Surrogate-model predictions

- monoclinic HfO2 (space group P21/c), one F atom in an interstitial position immediately neighbouring the Te-on-O substitution: ML-predicted HSE06 binding energy (positive if they attract) (Te_O(+6) + F_i(-1) → Te_O–F_i(+5)) 2.76 eV